{"formula": "amorphous Zr₀.₄₆Al₀.₃₅Hf₀.₁₉O₀.₅₁₃N₀.₈₇₄", "xc": "ML-r2SCAN+rVV10", "remark": "a learned potential made the glass", "ΔE_form [eV/atom]": -2.2}